# Neural-network predictions for materials that may not exist (not first-principles results)

Within ML-r²SCAN+rVV10, triclinic Ge3H10N10O (P-1) is found to have an estimated ∂E_g/∂(ln V) of -1.44 eV.